compound, space group, case, functional, remark, result
tetragonal BaCu2O2 (001) with an orthorhombic Sr2GeSe4 (100) overlayer, -, -, ML-r²SCAN+rVV10 with HSE06 band edges, -, valence offset (film less substrate) -0.81 eV
amorphous 71MgO–23.2La2O3–5.8Sc2O3 (mol%), -, -, ML-DFT (r2SCAN), a learned potential made the glass, estimated gap with tail states 3.67 eV
β-Ga2O3 (-201) covered by V3Pd, -, -, ML-r²SCAN with HSE06 band edges, this method failed a lab check, electron barrier -0.20 eV
Ag2SnF6, "P4_2/mnm, #136", "F-on-Sn antisite, in the growth environment that most promotes this defect", ML-r²SCAN with HSE06 band edges, further charges may be stable, formation energy with Fermi level in mid gap 2.24 eV
Mg2GaPN4, "Pmn2_1, #31", Ga-on-N antisite, ML-hybrid DFT (HSE06), further charges may be stable, transition level above valence band (0/-1) 3.02 eV
"potassium niobate–KTa0.75Nb0.25O3 heterointerface, pseudomorphic on SrTiO3(001)", -, -, an ML model of a dielectric-dependent hybrid + spin-orbit coupling, this method failed a lab check, hole barrier from the first layer into the second 0.15 eV
HfB2, "I4_1/amd, #141", "B vacancy hopping, path: the easiest", ML-r²SCAN on a learned potential's paths, -, migration barrier 1.76 eV
Sr2Li6MgSn3O12, "Cmcm, #63", -, ML-DFT (r2SCAN), -, hole mass 2.76 m_e
amorphous Si63Sc37 oxide, -, -, ML-DFT (r2SCAN), a learned potential made the glass, formation energy -3.16 eV/atom
orthorhombic Ba2ZnSb2 (010) contacted by tetragonal Ti3Ge (110), -, -, ML-r²SCAN+rVV10 with HSE06 band edges, this method failed a lab check, electron barrier 0.17 eV
molybdenum trioxide (100) with a copper (001) overlayer, -, -, ML-r²SCAN+rVV10 with HSE06 band edges, -, electron barrier 0.36 eV
Ba2HfReN5, C2/m, -, ML-DFT (r2SCAN), -, formation energy -1.11 eV per atom
platinum (110)/ML arsenene contact, -, -, ML-r²SCAN+rVV10, -, unrelaxed work of separation 2.74 J/m²
crystalline V3Mo in contact with a-HfO2, -, -, ML-DFT (r2SCAN), a learned potential made the glass; this method failed a lab check, effective work function 3.83 eV
amorphous Sn83Ga9Co8 oxide, -, -, ML-r²SCAN+rVV10, a learned potential made the glass, density 6.44 g/cm³
CuZn2GaSe4, "I-42m, #121", "neutral Ga vacancy defect, at the Ga-rich extreme", ML-r²SCAN+rVV10, -, formation energy 3.24 eV
Mg2In2HgGeTeS6, "Cm, #8", -, ML-r²SCAN+rVV10, -, shear modulus 15.2 GPa
amorphous 28.6Al2O3–49.6SiO2–21.8Y2O3 (mol%), -, -, ML-DFT (r2SCAN), a learned potential made the glass, formation energy -3.27 eV/atom
MgSc3BeSn3Pd12, I-4m2, (100) surface, ML-DFT (r2SCAN), -, surface energy 1.26 J/m²
amorphous 85.7TiO2–14.3Nb2O5 (mol%), -, -, ML-r²SCAN with HSE06's shift, a learned potential made the glass; this method failed a lab check, estimated Tauc gap 4.03 eV
orthorhombic silicon disulfide (010) deposited on orthorhombic calcium scandate (100), -, -, ML-r²SCAN+rVV10, this method failed a lab check, work of separation 0.28 J/m²
Mg2PN3, "Cmc2_1, #36", "Cu dopant on a Mg site, in the growth environment that most promotes this defect", ML-r²SCAN with HSE06 band edges, further charges may be stable, formation energy with Fermi level in mid gap 1.38 eV
orthorhombic potassium niobate (100) contacted by cubic Sc3InN (100), -, -, ML-r²SCAN+rVV10 with HSE06 band edges, this method failed a lab check, electron barrier 0.02 eV
Nb2In2C, "P6_3/mmc, #194", -, ML-r²SCAN+rVV10, -, formation energy -0.41 eV per atom
CoBa6O4, "Cmcm, #63", "neutral O vacancy defect, at the O-rich extreme", ML-DFT (r2SCAN), -, formation energy 6.05 eV
lanthanum oxybromide (001) with a CuZn (110) overlayer, -, -, ML-r²SCAN+rVV10 with HSE06 band edges, -, electron barrier 1.93 eV
Sc3Zn4Si4, "Pnnm, #58", -, ML-DFT (r2SCAN), -, shear modulus 63 GPa
"amorphous SiO2/HfO2 with an oxide layer of Yb, at 10.9×10¹⁴ cations/cm²", -, -, ML-DFT (r2SCAN), a learned potential made the glass; this method failed a lab check; the HfO2 is largely crystalline, threshold shift -0.253 V
Nb6ON2 (10-11), "P-31m, #162", -, ML-DFT (PBEsol), -, surface energy 2.66 J/m²
a-Ge23Sb13Se64, -, -, ML-r²SCAN+rVV10, a learned potential made the glass, Young's modulus 16.5 GPa
La2Sn2O7, "P2_1/m, #11", Ti dopant on a La site, "an ML model of the study of a defect (r²SCAN, against HSE06's band edges)", further charges may be stable, "defect's formation energy in mid-gap, under the growth that favours it 1.03 eV"
"magnesium selenide–SiGe (Ge fraction 0.875) heterointerface, pseudomorphic on InP(110)", -, -, ML-HSE06 + spin-orbit coupling, this method failed a lab check, hole barrier from the first layer into the second -2.32 eV